ML-r²SCAN predicts that Ca₃V₂O₈ [R3̄m] has an electronic permittivity by r2SCAN of 3.79.